Surrogate-model predictions

At the ML-HSE06 level, substitutional Nb on the La site immediately neighbouring Ni at an interstitial site in rhombohedral LaAlO3 in R-3c (remark: shallow levels aren't counted) shows a CBM-referenced depth of ε(0/-1) of 0.56 eV.

According to estimated HSE06, a complex of one As atom in place of a host In atom and Mn occupying one In site at nearest-neighbour separation in zinc-blende InP (remark: shallow levels aren't counted) has a charge transition level (+2/+1) below the conduction band minimum of 1.34 eV.

According to surrogate HSE06, Ge occupying one Mg site in the first coordination shell of interstitial Ni in MgO in Fm-3m (remark: shallow levels aren't counted) has a E_C − ε(+2/0) of 2.39 eV.

According to ML-estimated HSE06, an extra, interstitial potassium atom beside a V_Al vacancy in sapphire (Al2O3) (remark: shallow levels aren't counted) has a charge transition level (+1/0) below the conduction band minimum of 7.13 eV.

At the ML-HSE06 level, B on Ce's site next to Y on Ce's site in fluorite CeO2 (remark: shallow levels aren't counted) shows a distance of the 0/-2 level below the conduction band of 2.27 eV.

According to surrogate HSE06, substitutional Te on the N site as a nearest neighbour of Zn at a site normally held by Si in beta-Si3N4 in P63/m (remark: shallow levels aren't counted) has a +2/+1 transition level relative to the CBM (downward) of 5.11 eV.

At the ML-HSE06 level, substitutional S on the O sublattice paired with interstitial F in polar orthorhombic HfO2 in Pca21 (remark: shallow levels aren't counted) shows a E_C − ε(+5/+3) of 4.81 eV.

According to ML-HSE06, the first-neighbour pair formed by the Ba_Ga substitutional defect and the Y_Ga substitutional defect in zinc-blende GaAs (remark: shallow levels aren't counted) has a +1/0 thermodynamic level below the CBM of 1.09 eV.

According to ML-HSE06, a complex of a Ti_Ga substitution and a Mn interstitial in beta-Ga2O3 in C2/m (remark: shallow levels aren't counted) has a +2/+1 transition level relative to the CBM (downward) of 1.15 eV.

At the surrogate HSE06 level, B on Ga's site next to La on Ga's site in crystalline InGaZnO4, with Ga and Zn ordered in rows (remark: shallow levels aren't counted) shows a transition level below conduction band (+2/+1) of 2.91 eV.

According to ML-estimated HSE06, a nearest-neighbor pair of a Cu_i interstitial and Ta on the Ca site in CaF2 in Fm-3m (remark: shallow levels aren't counted) has a transition level below conduction band (+2/0) of 2.35 eV.

At the ML-predicted HSE06 level, Sb substituting for Sn with substitutional S on the O site as its nearest neighbour in rutile SnO2 (remark: shallow levels aren't counted) shows a +7/+5 level below the conduction band minimum of 2.39 eV.

At the ML-predicted HSE06 level, the Sc_Y-Si_Y complex in cubic Y2O3 in Ia-3 (remark: shallow levels aren't counted) shows a charge transition level (-1/-2) below the conduction band minimum of 0.3 eV.

According to estimated HSE06, a complex of one Ba atom in place of a host La atom and Re at a site normally held by La at nearest-neighbour separation in A-La2O3 (remark: shallow levels aren't counted) has a ε(+1/0) measured down from the conduction band edge of 2.02 eV.

According to ML-HSE06, a complex of a vacant Se site and the Cd-on-Zn substitution at nearest-neighbour separation in zinc-blende ZnSe (remark: shallow levels aren't counted) has a E_C − ε(+2/0) of 1.25 eV.

At the surrogate HSE06 level, the 1NN complex of In on the Ga sublattice with an empty N lattice site in α-GaN (remark: shallow levels aren't counted) shows a 0/-1 thermodynamic level below the CBM of 0.01 eV.

At the estimated HSE06 level, the Be_i defect with a single Sc vacancy as its nearest neighbour in bixbyite Sc2O3 (remark: shallow levels aren't counted) shows a +1/-1 transition level relative to the CBM (downward) of 4.57 eV.

At the surrogate HSE06 level, the 1NN complex of the Ga-on-N substitution with an extra H atom between lattice sites in sinoite (Si2N2O) (remark: shallow levels aren't counted) shows a +1/0 transition level relative to the CBM (downward) of 3.96 eV.

At the surrogate HSE06 level, Li substituting for Al immediately neighbouring an empty Al lattice site in wurtzite AlN (remark: shallow levels aren't counted) shows a ε(-1/-2) measured down from the conduction band edge of 3.33 eV.

At the ML-predicted HSE06 level, Sn substituting for Al in the first coordination shell of Sn at a site normally held by Al in B3 AlAs (remark: shallow levels aren't counted) shows a +2/+1 thermodynamic level below the CBM of 0.07 eV.